{"compound": "LiY(SeO4)2", "space_group": "I-4", "system": "(101) surface", "method": "ML-r2SCAN", "ionization potential [eV]": 7.5}
{"compound": "monoclinic Cs2MgTiTe4", "space_group": "C2/c", "system": "(10-1) surface plane, from the bulk band edges", "method": "ML-r2SCAN", "ionization potential [eV]": 4.4}